Surrogate-model predictions

Pm-3m MgPd(100) on P63/mmc Ru(0001) was studied in ML-predicted r²SCAN+rVV10, where its work of separation equals 3.4 J/m². cubic NbC(100) covered by hexagonal Nb$_{3}$S$_{4}$(10$\bar{1}$0) was studied in ML-predicted r²SCAN+rVV10, where its work of separation equals 1.8 J/m². a CuAu(101) coating on V$_{2}$O$_{5}$(001) (shcherbinaite type) was studied in ML-predicted r²SCAN+rVV10 (remark: this method failed a lab check: a work of adhesion's change between two substrates), where its work of separation equals 0.7 J/m². Within ML-predicted r²SCAN+rVV10, trigonal ZrS$_{2}$(0001) covered by cubic PbSe(100) is found to have a work of separation of 0.4 J/m².